Surrogate-model predictions

crystal & space group & system & method & remark & result \\
\hline
BN & F-43m & Si_B-Y_B complex & ML-HSE06 & - & neutral binding energy 0.43 eV \\
silicon & - & Li at an interstitial site as a nearest neighbour of one Te atom in place of a host Si atom & ML-predicted HSE06 & - & energy lowering upon pairing, Te_Si(+1) + Li_i(+1) → Te_Si–Li_i(+2) -0.24 eV \\
α-Al2O3 & - & F_O-Fe_Al pair & estimated HSE06 & shallow levels aren't counted & transition level above valence band (0/-1) 6.82 eV \\
monoclinic ZrO2 & - & nearest-neighbour configuration of one Fe atom in an interstitial position and an extra Cu atom between lattice sites & surrogate HSE06 & shallow levels aren't counted & transition level above valence band (+5/+4) 1.29 eV \\